Approximate values from a learned model for known or invented materials (not first-principles results):

CsNa2RbCl4 in Cmcm; ML-r²SCAN+rVV10; effective mass of holes 4 m0
TaCsB2O6 in Pmn21, W-for-Ta substitution (W_Ta); ML-r²SCAN with HSE06 band edges (remark: further charges may be stable); (0/-) acceptor level above the valence band 4.3 eV
Ta2Sr4O9 in P63/m, W-for-Ta substitution (W_Ta), in the growth that favours it most; ML-r²SCAN with HSE06 band edges (remark: further charges may be stable); formation energy (EF = Eg/2) -0.1 eV
potassium tellurate (K2TeO4) in Pbcn; ML-DFT-r2SCAN; effective mass of holes 7 m0
CdSe/In0.5625Al0.4375As on Zn0.125Cd0.875Se(001); ML-HSE06 with spin–orbit coupling (remark: this method failed a lab check); VBO (CdSe − In0.5625Al0.4375As) -0.6 eV
Ba0.5Ca0.5Zr0.75Hf0.25O3/AgNbO3, strained to KTaO3 (001); an ML model of a dielectric-dependent hybrid with spin–orbit coupling (remark: this method failed a lab check); VBO (Ba0.5Ca0.5Zr0.75Hf0.25O3 − AgNbO3) -1.2 eV
La2Pd4HfSe3 in P-4m2; ML-DFT-HSE06; predicted band gap Eg 0.0 eV
Cmcm TiSi2(021) on P-62m Pd2Si(10-10), fit 2; ML-r²SCAN+rVV10 (remark: this method failed a lab check); interfacial work of separation 3.0 J/m²